Surrogate-model predictions

Crystal, Case, Functional, Complex binding energy for (Lu_Hf–Mg_Hf)^{+2} formed from Lu_Hf^{+1} + Mg_Hf^{+1} (positive = bound) [eV]
monoclinic hafnium dioxide, Mg_Hf-Lu_Hf pair, ML-predicted hybrid DFT (HSE06), 0.7